ML-r2SCAN+rVV10 gives melt-quenched amorphous Sn₀.₅₄Zn₀.₃Zr₀.₁₂Ga₀.₀₄Ox (remark: a learned potential made the glass) a Young's modulus of 122 GPa.
ML-r2SCAN predicts that Zn₃Cd₂K₂SiTe₈ [C2] has a shear modulus of 11.6 GPa.